Estimates only: a machine-learned model predicted what each named method would give, and no value below is a calculation or measurement. Some random noise has been added.

For a defect pair in zinc-blende ZnTe with S on the Te sublattice next to an extra C atom between lattice sites, we find the ML-estimated HSE06 pair stabilization energy (energy saved by combining two neutral defects into a neutral complex) to be 1.30 eV.
Q: What is the ML-estimated HSE06 binding energy for wurtzite GaN with Cl at an interstitial site sitting right next to a single F atom replacing N (remark: all defects neutral)? A: 5.3 eV.
This section concerns one Al atom in an interstitial position in the first coordination shell of Re occupying one Ga site in wurtzite GaN, whose binding energy (drop in energy from two distant neutral defects to one neutral pair) in ML-estimated HSE06 is 0.16 eV.
The ML-estimated HSE06 binding energy for interstitial Li directly beside Si substituting for La in La2O3 (remark: all defects neutral) is 0.1 eV.
Method: ML-estimated HSE06; property: pair binding energy (energy of the isolated neutral defects minus that of the neutral pair); structure: the nearest-neighbour configuration of one Te atom in place of a host O atom and Sb on the O sublattice in In2O3 (Ia-3); value: 0.5 eV.
Note on Ge at a site normally held by Zn and F occupying one Se site on neighbouring sites in ZnSe (F-43m): binding energy (cost of moving the two defects far apart, all species neutral) with ML-estimated HSE06 is about 2.33 eV.
With exchange and correlation described by ML-estimated HSE06, the neutral-state binding energy for a complex of an adsorbed W atom and Bi at a site normally held by S at nearest-neighbour separation in monolayer MoS2 is 0.5 eV.
Density functional theory with ML-estimated HSE06 puts the pair binding energy for an empty Mg lattice site in rock-salt MgO after capturing the Ni_i defect (remark: all defects neutral) at 7.4 eV.
Within the ML-estimated HSE06 approximation, the pairing energy (isolated neutral defects minus neutral pair, positive if bound) for Mg at a site normally held by Ga and Ti substituting for Ga in adjacent positions in the GaAs lattice takes the value 1.9 eV.
For the nearest-neighbour pair of Al at an interstitial site and substitutional Cd on the Zn site in InGaZnO4 (P2/m), ML-estimated HSE06 gives the complex binding energy (sum of the two neutral formation energies minus that of the neutral pair) as 0.36 eV.
Method: ML-estimated HSE06; property: binding energy (cost of moving the two defects far apart, all species neutral); structure: a complex of one O atom in an interstitial position and one Ag atom in an interstitial position at nearest-neighbour separation in rutile GeO2; value: about 2.16 eV.
For the pair stabilization energy (energy saved by combining two neutral defects into a neutral complex) for a single Ti interstitial with Au at an interstitial site as its nearest neighbour in ZnTe (F-43m), the ML-estimated HSE06 value is about 1.9 eV.
With ML-estimated HSE06, the pairwise binding energy for a single Sc atom replacing Zn directly beside substitutional Ta on the Zn site in zinc-blende ZnTe (remark: all defects neutral) is 0.5 eV.
For interstitial H next to the H_i defect in bulk 2H-MoS2, ML-estimated HSE06 gives the pair binding energy (energy of the isolated neutral defects minus that of the neutral pair) as about 1.4 eV.
System: Br at a site normally held by S and Se at a site normally held by S side by side in monolayer MoS2; functional: ML-estimated HSE06; pair binding energy (energy of the isolated neutral defects minus that of the neutral pair): 0.4 eV.
The pair binding strength (energy by which the neutral pair lies below its separate neutral constituents) that ML-estimated HSE06 assigns to the nearest-neighbour pair of substitutional Br on the O site and Cl at an interstitial site in wurtzite BeO is 4.26 eV.
The ML-estimated HSE06 data give the binding energy (drop in energy from two distant neutral defects to one neutral pair) for Bi substituting for O and a vacancy on the Sr sublattice side by side in SrTiO3 as about 5.3 eV.
For a system consisting of the Zr interstitial paired with Sb on the N sublattice at nearest-neighbour distance in bulk hexagonal BN, the ML-estimated HSE06 complex binding energy (sum of the two neutral formation energies minus that of the neutral pair) is 0.78 eV.
